Output of a DFT surrogate (not first-principles results):

At the ML-r2SCAN+rVV10 level, the (10-10) face of VHfO₃(OH)₃ (space group P6₃, hexagonal) shows an ionization potential of 7.56 eV.
At the ML model of a learned potential level, amorphous Mg60Si30Sc10 oxide shows a density of 2.91 g/cm³.
According to ML-r2SCAN+rVV10, the (010) face of GaO (space group Cmc2₁, orthorhombic) has an ionization potential of 6.27 eV.
At the ML-hybrid DFT (HSE06) level, amorphous Si62Ta38 oxynitride with 28% N (remark: a learned potential made the glass) shows an estimated gap with tail states of 3.38 eV.
According to ML-DFT (r2SCAN), the (100) face of Mo₂MnN₃ (space group Imm2, orthorhombic) has an adsorption energy of H by r2SCAN of -0.76 eV.
According to ML-DFT (r2SCAN), amorphous SiO2/HfO2 with an oxide layer of 50% Po and 50% Nb (remark: a learned potential made the glass; this method failed a lab check; the HfO2 is largely crystalline) has a threshold shift of -0.790 V.
At the ML-r2SCAN+rVV10 level, MnCuAs₂ (space group Pna2₁, orthorhombic) shows a shear modulus of 20.3 GPa.
According to ML-HSE06 + spin-orbit coupling, the AlₓGa₁₋ₓP (x = 0.3125)/AlₓGa₁₋ₓAs (x = 0.625) interface on a (001) Al₀.₀₆₂₅Ga₀.₉₃₇₅As substrate (remark: this method failed a lab check) has a hole barrier from the first layer into the second of -0.12 eV.
According to ML-RPBE, the (112) face of Ni₃TeO₆ (space group Pnnm, orthorhombic) has an adsorption energy of Cl by RPBE of -0.28 eV.
At the ML-DFT (r2SCAN) level, Hf₆SnGeO₁₆ (space group R32, rhombohedral) shows a hole mass of 4.4 m_e.
At the ML-DFT (r2SCAN) level, Zr₃Al₂N (space group C2/m, monoclinic) shows an estimated band gap of 0.00 eV.
According to ML-DFT (r2SCAN), Zn₂GeO₄ (space group I-42d, tetragonal) (T = 300 K) has an isotopically pure lattice thermal conductivity of 11.0 W/(m K).
According to ML-RPBE, the (0001) face of CaZn₁₇Al (space group R3m, rhombohedral) has an adsorption energy of O by RPBE of -0.77 eV.
At the ML-r2SCAN+rVV10 with HSE06 band edges level, α-CdP₂(100) covered by tetragonal CuAlS₂(110) shows a valence offset (film less substrate) of -0.39 eV.
According to an ML model of a dielectric-dependent hybrid + spin-orbit coupling, the BaₓPb₁₋ₓTiO₃ (x = 0.5)/CaZrO₃ interface on a (001) K₀.₅Ag₀.₅TaO₃ substrate (remark: this method failed a lab check) has a hole barrier from the first layer into the second of 1.32 eV.
At the ML-DFT (r2SCAN) level, a neutral O vacancy in Ba2InPuO6 (space group P-1) (O-rich) shows a formation energy of 4.10 eV.